- lithium gallate in P-4m2: ML-r²SCAN ε_∞ (r2SCAN) 3.24
- dysprosium diselenide in P4/nmm, (1 1 1)-oriented surface: ML-RPBE ΔE_H (RPBE) 0.34 eV